Estimates, from a fitted model

# ML-estimated melting temperature [K]; ML-estimated enthalpy of formation from the elements [eV/at.]; ML-estimated thermal conductivity κ [W/(cm K)]; ML-estimated incompressibility [GPa]; ML-estimated Debye characteristic temperature [K]
K3AsS3 | 870 -1.12 0.0112 18 210
InCu | 780 -0.07 0.78 80 253
Li4Sr3Si2N6 | 1600 -1.07 0.0324 90 520
Pr2PBr11 | 630 -1.44 0.00500 17 135
Cu2Zr | 1300 -0.17 0.218 120 307
FeLa3 (#223) | 920 -0.03 0.0214 33 142
BBrF6 | 280 -1.80 0.0146 10 197
GdAl3 | 1700 -0.45 0.256 73 358
Tl2Ge(AsS3)2 | 710 -0.32 0.0067 22 180
CsZr2N3 | 2000 -1.48 0.054 100 359
Rb2SI6 | 720 -0.68 0.0057 13 113
La3YbPd17 | 1800 -0.54 0.292 140 270
AgRhGeS4 | 1200 -0.46 0.0127 79 269
Cs5As8 | 920 -0.51 0.0075 14 137
SiAg2S3 | 1000 -0.49 0.00274 54 221
La26Rh8S9 | 1400 -1.26 0.0463 60 179
SnAg2 | 780 -0.03 0.54 80 190
O4SiSn | 1800 -2.50 0.196 130 571
Lu3ONSe2 | 2000 -2.48 0.0257 90 259
Fe2Te3O12 | 1300 -1.29 0.094 130 487
YbBi | 1500 -0.92 0.070 56 145
AgCl7Se | 330 -0.37 0.0084 12 147
Rb3N | 570 0.08 0.0126 10 103
AgBi(AsS3)2 | 830 -0.20 0.0069 33 205